Crystal & Space group & Case & Theory & Formation energy [eV] \\
\hline
Sr7Zr(BiO3)6 & R-3 & neutral Zr vacancy (VZr), Zr-rich conditions & ML-r2SCAN & 13.3 \\